Learned estimates of DFT results for materials that may not exist (not simulated directly).

formula & space group & system & theory & remark & result \\
\hline
MgMnFe$_4$O$_8$ & F$\bar{4}$3m & T = 300 K & ML-r2SCAN+U & - & monoisotopic lattice thermal conductivity 18.5 W/mK \\
Mg7ZnS8 & P4bm & - & ML-r2SCAN+rVV10 & - & average linear thermal expansion coefficient at room temperature 5.2 10⁻⁶/K \\
Na$_2$NiO$_3$ & C2/m & neutral missing O atom (V$_{\mathrm{O}}$), O-rich & ML-DFT-r2SCAN & - & formation energy 2.10 eV \\
lead in silver at 800 K & - & - & ML-DFT-r2SCAN & - & free energy change per solute atom on segregation from the bulk to grain boundaries -0.28 eV \\
(1 0 1)-oriented CaMn$_2$Cl$_6$ surface & C2/m & from the bulk band edges & ML-DFT-HSE06 & - & ionization potential 7.82 eV \\
P-6m2 WC(10-11) on Fm-3m Li2Te(110) & - & - & ML-r2SCAN+rVV10 with HSE06 band edges & this method failed a lab check & electron Schottky barrier 1.14 eV \\
melt-quenched amorphous Sr$_{0.74}$Al$_{0.17}$Y$_{0.09}$O$_{1.13}$ & - & - & ML-DFT-r2SCAN & a learned potential made the glass & ε$_s$ 13.4 \\
Na$_2$Ni$_3$O$_6$ & P$\bar{1}$ & - & ML-DFT-HSE06 & - & predicted band gap 2.00 eV \\